Task: estimate the ML model of the study of adsorption in HSE06+D4 (starting from r2SCAN+rVV10's structures) result for Al4Pt3(100) (Pnma).
Answer: S adsorption energy (HSE06+D4) -1.55 eV

Task: estimate the ML-RPBE result for the (210) surface of TiNiSi (Pnma).
Answer: N adsorption energy (RPBE) -0.89 eV

Q: What does ML-r2SCAN give for BaSr2Al5(10-13) (P63/mmc)?
A: The r²SCAN ΔE_ads(O) is -2.51 eV.

Q: What does ML-RPBE give for ZrVSn(001) (I4/mmm)?
A: The H adsorption energy (RPBE) is 0.12 eV.

Task: estimate the ML-RPBE result for the (01-12) surface of Cd4CeMn3O12 (R-3m).
Answer: H adsorption energy (RPBE) -1.30 eV

Task: estimate the ML-RPBE result for the (001) surface of Sc9As5O5 (P4/n).
Answer: N adsorption energy (RPBE) 0.19 eV

Q: What does an ML model of the study of adsorption in HSE06 (starting from r2SCAN's structures) give for the (110) surface of Pt9ZnAl2 (P4/mmm)?
A: The HSE06 ΔE_ads(F) is -0.40 eV.

Task: estimate the ML model of the study of adsorption in HSE06 (starting from r2SCAN+rVV10's structures) result for PaInH14C6O13(11-22) (P31m).
Answer: HSE06 ΔE_ads(H) -0.11 eV

Q: What does an ML model of the study of adsorption in HSE06+D4 (starting from r2SCAN's structures) give for Pa2ZrN3(01-11) (P-3m1)?
A: The HSE06-D4 adsorption energy of CO is -2.22 eV.

Q: What does an ML model of the study of adsorption in HSE06+D4 (starting from r2SCAN's structures) give for Bi4Se3(0001) (R-3m)?
A: The H adsorption energy (HSE06+D4) is 0.90 eV.

Q: What does ML-RPBE give for YRe3(001) (Pnma)?
A: The ΔE_OH* (RPBE) is -1.78 eV.

Task: estimate the ML-RPBE result for LaMg3Rh(001) (P21/m).
Answer: O adsorption energy (RPBE) -2.05 eV

Task: estimate the ML-RPBE result for the (100) surface of AgCrSnSe2S2 (Imm2).
Answer: O adsorption energy (RPBE) 1.35 eV

Task: estimate the ML model of the study of adsorption in HSE06+D4 (starting from r2SCAN's structures) result for Nd4PdO7(010) (P-1).
Answer: HSE06-D4 adsorption energy of CH3 0.64 eV

Q: What does ML-RPBE give for Sc2RhGa(001) (P4/mmm)?
A: The H adsorption energy (RPBE) is -0.52 eV.

Q: What does ML-RPBE give for ZrRh2Tl2(001) (P4/nmm)?
A: The S adsorption energy (RPBE) is -0.04 eV.

Q: What does ML-RPBE give for Cu15TiMo8O32(1-11) (P1)?
A: The H adsorption energy (RPBE) is -0.16 eV.

Q: What does ML-RPBE give for the (103) surface of TiPt3 (I4/mmm)?
A: The ΔE_OH* (RPBE) is -0.81 eV.

Task: estimate the ML-RPBE result for NaBaAgSiO4(011) (P212121).
Answer: Cl adsorption energy (RPBE) -0.40 eV

Task: estimate the ML-RPBE result for MgAlSi(101) (Pnma).
Answer: ΔE_OH* (RPBE) -1.51 eV

Task: estimate the ML model of the study of adsorption in HSE06 (starting from r2SCAN's structures) result for Mo4GaB4(001) (P-4m2).
Answer: E_ads of H2O (HSE06) -0.48 eV

Q: What does ML-RPBE give for DyLi2P2(131) (C2/m)?
A: The Cl adsorption energy (RPBE) is -1.44 eV.

Task: estimate the ML-r2SCAN result for Pt6InSn(105) (P4/mmm).
Answer: ΔE_ads(H2O) at the r²SCAN level -0.48 eV

Q: What does ML-r2SCAN give for Mn2MgGa(111) (P4/mmm)?
A: The r²SCAN ΔE_ads(N) is -0.76 eV.